Estimated by a model fitted to DFT

At the estimated r2SCAN+rVV10 level, the rhombohedral MoS2(0001)/Rb2S(111) interface shows a work of separation of 0.26 J m⁻². According to estimated r2SCAN+rVV10, the Bi2Ru2O7(110)/NaAlF4(010) interface (remark: this method failed a lab check: work of separation) has a work of separation of 0.92 J m⁻².